Rough figures, taken from calculations and perturbed at random

Ti (space group P63/mmc), Cr migration by the vacancy mechanism, hcp, on Ti's site, paired with a vacancy of Ti
functional: approximate DFT-r2SCAN
migration barrier (within the (0 0 1) plane): 0.83 eV

hcp ruthenium (space group P6₃/mmc), vacancy-assisted diffusion of substitutional Ag on Ru sites
functional: approximate DFT-r2SCAN
migration barrier (in all three dimensions): 2.44 eV

fcc nickel (space group Fm3̄m), interstitial F (Fᵢ) diffusion
functional: approximate DFT-r2SCAN
migration barrier (in all three dimensions): 0.65 eV

3C-silicon carbide (space group F4̄3m), vacancy-assisted diffusion of substitutional Sn on Si sites, singly negative, unpaired electrons: 1
functional: approximate DFT-r2SCAN
remark: The final single points moved r2SCAN's barrier by -0.13 eV, so it depends on the k-points, or on which electronic state a run finds; At the lowest form or the saddle a carrier is only weakly bound, and spreads over much of the supercell
migration barrier (in all three dimensions): 3.82 eV

anatase titanium dioxide (space group I4₁/amd), interstitial Zn (Znᵢ) diffusion, doubly positive
functional: approximate DFT-r2SCAN
migration barrier (in all three dimensions): 0.38 eV

zinc-blende boron nitride (space group F4̄3m), interstitial Be (Beᵢ) diffusion, doubly positive
functional: approximate DFT-HSE06
migration barrier (in all three dimensions): 2.19 eV

zinc-blende gallium phosphide (space group F4̄3m), vacancy-assisted diffusion of substitutional Sc on Ga sites, triply negative
functional: approximate DFT-r2SCAN
migration barrier (in all three dimensions): 2.05 eV

diamond-cubic carbon (space group Fd3̄m), interstitial Br (Brᵢ) diffusion, singly negative
functional: approximate DFT-r2SCAN
remark: r2SCAN's barrier changed by +0.36 eV from the smaller supercell to the larger, so it may not be converged in the cell's size
migration barrier (in all three dimensions): 5.85 eV

La2O3 (space group P-3m1), Sn migration by the vacancy mechanism, hexagonal, on La's site, paired with a vacancy of La, charge -2
functional: approximate DFT-r2SCAN
migration barrier (within the (0 0 1) plane): 1.41 eV

SrTiO3 (space group I4/mcm), Cu migration by the interstitial mechanism, tetragonal, charge +2, unpaired electrons: 1
functional: approximate DFT-r2SCAN
migration barrier (in all three dimensions): 1.59 eV

bulk 2H-molybdenum disulphide (space group P6₃/mmc), interstitial Sn (Snᵢ) diffusion, doubly positive
functional: approximate DFT-r2SCAN
remark: r2SCAN's barrier changed by -0.30 eV from the smaller supercell to the larger, so it may not be converged in the cell's size
migration barrier (within the (0 0 1) plane): 1.63 eV

bixbyite indium(III) oxide (space group Ia3̄), interstitial Sn (Snᵢ) diffusion, net charge +4
functional: approximate DFT-HSE06
remark: In r2SCAN a form with the displaced host atom further from the guest, or the host further rearranged, lies up to 0.9 eV below the lowest compact form; The r2SCAN search in 320 sites also met a path whose top is at only about 1.4 eV; The lowest form's or the saddle's largest moves, in the smaller cell and then in HSE06, add up to over 0.8 Å, so HSE06's value is less sure
migration barrier (in all three dimensions): 1.54 eV

InP (space group F-43m), Ni migration by the interstitial mechanism, zinc-blende, charge +1, unpaired electrons: 1
functional: approximate DFT-r2SCAN
migration barrier (in all three dimensions): 0.05 eV

zinc-blende aluminum arsenide (space group F4̄3m), vacancy-assisted diffusion of substitutional Sn on Al sites, doubly negative
functional: approximate DFT-HSE06
migration barrier (in all three dimensions): 2.45 eV

ordered ferroelectric Hf₀.₅Zr₀.₅O₂ (space group Pc), interstitial N (Nᵢ) diffusion, triply positive
functional: approximate DFT-r2SCAN
migration barrier (along [1 -1 0]): 0.59 eV

hcp cobalt (space group P6₃/mmc), interstitial He (Heᵢ) diffusion
functional: approximate DFT-r2SCAN
migration barrier (in all three dimensions): 0.22 eV

bixbyite scandia (space group Ia3̄), vacancy-assisted diffusion of substitutional In on Sc sites, triply negative
functional: approximate DFT-HSE06
migration barrier (in all three dimensions): 2.11 eV

fcc copper (space group Fm3̄m), vacancy-assisted diffusion of substitutional Mo on Cu sites
functional: approximate DFT-r2SCAN
migration barrier (in all three dimensions): 1.27 eV